Within ML-r²SCAN with hybrid band edges, amorphous Al0.6Si0.4O1.7 on SiGe (remark: a learned potential made the glass; this method failed a lab check) is found to have a CBO (Al0.6Si0.4O1.7 relative to SiGe) of 2.72 eV. Within ML-r²SCAN with hybrid band edges, an Er0.5Sm0.5O0.91N0.39/Ge stack (remark: a learned potential made the glass; this method failed a lab check; 4f levels left out) is found to have a CBO (Er0.5Sm0.5O0.91N0.39 relative to Ge) of 1.73 eV. amorphous Cd0.8B0.2O1.1 on GaN was studied in ML-r²SCAN with hybrid band edges (remark: a learned potential made the glass; this method failed a lab check), where its CBO (Cd0.8B0.2O1.1 relative to GaN) equals -1.22 eV. Within ML-r²SCAN with hybrid band edges, a Ta0.7Dy0.3O2.2/4H-SiC stack (remark: a learned potential made the glass; this method failed a lab check; 4f levels left out) is found to have a CBO (Ta0.7Dy0.3O2.2 relative to 4H-SiC) of 0.32 eV. a Ga0.8Nb0.2O1.7/Ge stack was studied in ML-r²SCAN with hybrid band edges (remark: a learned potential made the glass; this method failed a lab check), where its CBO (Ga0.8Nb0.2O1.7 relative to Ge) equals 1.08 eV. an Y0.6Ca0.4O1.3/4H-SiC stack was studied in ML-r²SCAN with hybrid band edges (remark: a learned potential made the glass; this method failed a lab check), where its CBO (Y0.6Ca0.4O1.3 relative to 4H-SiC) equals -0.31 eV. amorphous Tb2O3 on monolayer MoS2 was studied in ML-r²SCAN with hybrid band edges (remark: a learned potential made the glass; this method failed a lab check; 4f levels left out), where its CBO (Tb2O3 relative to MoS2) equals 3.25 eV. Within ML-r²SCAN with hybrid band edges, an Er0.7Sc0.3O1.5/GaN stack (remark: a learned potential made the glass; this method failed a lab check; 4f levels left out) is found to have a CBO (Er0.7Sc0.3O1.5 relative to GaN) of 1.46 eV. Within ML-r²SCAN with hybrid band edges, a Hf0.5Sc0.5O1.5N0.17/monolayer MoS2 stack (remark: a learned potential made the glass; this method failed a lab check) is found to have a CBO (Hf0.5Sc0.5O1.5N0.17 relative to MoS2) of 2.42 eV. amorphous Tb0.7P0.3O1.1N0.47 on GaN was studied in ML-r²SCAN with hybrid band edges (remark: a learned potential made the glass; this method failed a lab check; 4f levels left out), where its CBO (Tb0.7P0.3O1.1N0.47 relative to GaN) equals 1.96 eV. a HfxZr1−xO2 (x = 0.7)/GaN stack was studied in ML-r²SCAN with hybrid band edges (remark: a learned potential made the glass; this method failed a lab check), where its CBO (Hf0.7Zr0.3O2 relative to GaN) equals 1.67 eV. Within ML-r²SCAN with hybrid band edges, amorphous Hf1O1.22N0.52 on SiGe3 (remark: a learned potential made the glass; this method failed a lab check) is found to have a CBO (Hf1O1.22N0.52 relative to SiGe3) of 1.67 eV.